# Estimates from a network trained on simulations for materials that may not exist (not first-principles results)

Compound	Space group	Method	Electronic permittivity
Zn2Si2As3P	C2	ML-r2SCAN	10.6